Estimated by a model fitted to DFT

surrogate HSE06 predicts that Nb on Sr's site next to interstitial Cl in tetragonal SrTiO3 (remark: shallow levels aren't counted) has a transition level below conduction band (+2/+1) of 0.87 eV.

surrogate HSE06 predicts that the N_B-Si_N complex in hexagonal BN (remark: shallow levels aren't counted) has an energy of the +1/0 transition below the conduction band bottom of 2.86 eV.

ML-HSE06 gives a complex of one Ni atom in an interstitial position and one O atom in an interstitial position at nearest-neighbour separation in wurtzite AlN (remark: shallow levels aren't counted) a E_C − ε(0/-1) of 2.49 eV.

ML-predicted HSE06 gives a complex of substitutional B on the Si sublattice and O at a Ge site in zinc-blende SiGe in F-43m (an ordered alloy) (remark: shallow levels aren't counted) a distance of the +1/0 level below the conduction band of 0.43 eV.

ML-predicted HSE06 predicts that a nearest-neighbor pair of interstitial manganese and hafnium replacing a zirconium atom in monoclinic ZrO2 (remark: shallow levels aren't counted) has a 0/-1 level below the conduction band minimum of 0.67 eV.

ML-HSE06 gives a C interstitial beside a Fe atom occupying a Si site in α-quartz SiO2 (remark: shallow levels aren't counted) a depth of the -1/-2 level below the CBM of 1.23 eV.

ML-predicted HSE06 predicts that the Se_O-H_i pair in ferroelectric orthorhombic HfO2 (remark: shallow levels aren't counted) has a transition level below conduction band (+3/+1) of 4.46 eV.

estimated HSE06 predicts that a nearest-neighbor pair of Te at an O site and As on the Si site in orthorhombic Si2N2O (remark: shallow levels aren't counted) has a transition level below conduction band (-1/-3) of 0.4 eV.

ML-predicted HSE06 predicts that Be on C's site next to interstitial Li in C in Fd-3m (remark: shallow levels aren't counted) has a depth of the +1/0 level below the CBM of 4.93 eV.

estimated HSE06 predicts that nitrogen replacing a silicon atom paired with palladium at a silicon site in diamond cubic Si (remark: shallow levels aren't counted) has a charge transition level (+1/0) below the conduction band minimum of 0.72 eV.

ML-predicted HSE06 gives a Mg_Al substitution paired with strontium substituting for aluminum in α-Al2O3 in R-3c (remark: shallow levels aren't counted) an energy of the +1/0 transition below the conduction band bottom of 7.32 eV.

estimated HSE06 gives Sn on the Ge sublattice directly beside interstitial Cu in rutile GeO2 (remark: shallow levels aren't counted) a depth of the +2/+1 level below the CBM of 1.97 eV.